Estimates for ideal, clean interfaces

| crystal | method | remark | work of separation [J/m²] |
|---|---|---|---|
| Ir2Si (010) [Pnma] on top of potassium (100) [Im-3m] | ML-estimated r2SCAN+rVV10 | - | 1.52 |
| tin (100) [I41/amd] on top of zirconium silicate (100) [I41/amd] | ML-estimated r2SCAN+rVV10 | this method failed a lab check: work of separation | 0.65 |